# Neural-network predictions for possibly hypothetical materials

Calculations on Pd8AuB8 in Pmmn, orthorhombic with ML-DFT-r2SCAN yield a modulus of rigidity (G) of 60 GPa.

Calculations on GeSb2Te in R3m with ML-r²SCAN+rVV10 yield a free-carrier plasma frequency of 1.9 eV.

With ML-r²SCAN+rVV10 with HSE06 band edges, we obtain for a cubic GaSb(110)/orthorhombic Ba2ZnBi2(110) stack a valence band offset ΔEv (positive if lower in Ba2ZnBi2) of -0.5 eV.

Calculations on amorphous Al71P23Si6 oxide with ML-r²SCAN+rVV10 (remark: a learned potential made the glass) yield a formation energy per atom (E_form) of -3.0 eV/atom.

With ML-r²SCAN+rVV10 with HSE06 band edges, we obtain for a film of hexagonal Co(10-10) on orthorhombic AlGaN2(100) [wurtzite (11-20)] (remark: this method failed a lab check) an n-type SBH of 2.0 eV.

Calculations on CaMn2As2 in Pnma, orthorhombic with ML-DFT-r2SCAN yield a modulus of rigidity (G) of 30 GPa.

With ML-HSE06 with spin–orbit coupling, we obtain for the junction between InSb and Al0.5Ga0.5As0.8125Sb0.1875 (substrate: InAs(001)) (remark: this method failed a lab check) a valence band offset ΔEv (positive if lower in Al0.5Ga0.5As0.8125Sb0.1875) of 0.7 eV.

With ML-r²SCAN+rVV10, we obtain for Cs18Cl19 in P-1, triclinic a modulus of rigidity (G) of 6 GPa.

Calculations on the junction between β-Ga2O3 and β-Al1.25In0.5Ga0.25O3 (substrate: β-Al0.25Ga1.75O3(010)) with an ML model of a dielectric-dependent hybrid with spin–orbit coupling (remark: this method failed a lab check) yield a conduction band offset ΔEc (positive if lower in β-Ga2O3) of 0.4 eV.

With ML-DFT-r2SCAN, we obtain for a neutral chromium-site vacancy (V_Cr) in La7Cr6RhO21 in R-3, rhombohedral (Cr-rich) a defect formation enthalpy ΔHf of 5.2 eV.

Calculations on Sr4NiO5 in Cmcm, orthorhombic with ML-DFT-HSE06 yield an estimated bandgap of 3.4 eV.

Calculations on NbAsO4 in Pnna, orthorhombic with ML-HSE06 with spin-orbit coupling where it matters, over all directions yield an electron effective mass of 1.5 mₑ.

Calculations on a neutral tellurium-site vacancy (V_Te) in Ba4CaLa3Te8 in R-3m, rhombohedral (Te-rich) with ML-DFT-r2SCAN yield a defect formation enthalpy ΔHf of 4.6 eV.

With ML-r²SCAN+rVV10 with HSE06 band edges, we obtain for a film of Bi(0001) on SiO2(111) (α-cristobalite structure) an n-type SBH of 4.8 eV.

Calculations on Ca3InPd2Au in I4mm, tetragonal with ML-DFT-r2SCAN yield a formation energy of -0.7 eV/atom.

Calculations on Fe6Si2C in P-3m1 with ML-DFT-r2SCAN yield a formation energy of 0.0 eV/atom.

With ML-DFT-r2SCAN, we obtain for C7H12INO in P-1 an estimated bandgap of 3.6 eV.

Calculations on CuTiN2 in R-3m, rhombohedral with ML-DFT-HSE06 yield an estimated bandgap of 0.0 eV.

Calculations on Ba2AlTe4 in P21/m with ML-r²SCAN+rVV10 yield a modulus of rigidity (G) of 16 GPa.

Calculations on migration of the titanium vacancy in Ti2Fe3Sb2 in R3m, rhombohedral (ion charge: 2, path: the easiest) with ML-r²SCAN+rVV10 on a learned potential's paths yield a migration barrier of 1.9 eV.

Calculations on RbLi4RuClO8 in P1, triclinic with ML-DFT-r2SCAN yield a formation energy of -1.4 eV/atom.

Calculations on Cs2KBeIn2As9 in C2, monoclinic with ML-r²SCAN+rVV10 yield a formation energy of -0.4 eV/atom.

Calculations on Sr2HfPo2S2 in I4/mmm, tetragonal with ML-r²SCAN and r²SCAN+rVV10 yield an ε_inf of 9.

Calculations on C20H12Ag2O4 in C2/c, monoclinic with ML-r²SCAN+rVV10 yield a formation energy of -0.1 eV/atom.